Within ML-r²SCAN+rVV10, amorphous Si52Al41Y7 oxynitride with 26% N (remark: a learned potential made the glass) is found to have a Young's modulus of 137 GPa.

a-SiO₂/a-HfO₂ (oxide layer: 50% Ge + 50% Zr, 10.9×10¹⁴ cations/cm²) was studied in ML-DFT-r2SCAN (remark: a learned potential made the glass; this method failed a lab check; the HfO2 is largely crystalline), where its threshold shift equals -0.083 V.

Within an ML model of a learned potential, non-crystalline silicon aluminum scandium oxide (Al/(Si+Al+Sc) = 0.33, Sc/(Si+Al+Sc) = 0.29) is found to have a density of 2.84 g/cm³.

Within ML-r²SCAN+rVV10, two-layer TiTaS₄ (remark: this method failed a lab check) is found to have a work of separation of 0.339 J/m².

non-crystalline Si-N-O-H (34 at.% N, 13 at.% O and 8 at.% H, balance Si, ρ = 2.493 g/cm³) was studied in ML-DFT-r2SCAN (remark: a learned potential made the glass), where its static dielectric constant equals 8.0.

Within ML-DFT-r2SCAN, AgCdBO₃ (space group #2) (T/K = 300) is found to have an isotopically pure lattice thermal conductivity of 2.03 W/(m K).

Within ML-r²SCAN+rVV10, C7H13NO2 (space group P-1) is found to have a hole mass of 8.9 m_e.

non-crystalline aluminum germanium niobium oxide (Ge/(Al+Ge+Nb) = 0.39, Nb/(Al+Ge+Nb) = 0.09) was studied in ML-r²SCAN+rVV10 (remark: a learned potential made the glass), where its formation energy equals -2.54 eV/atom.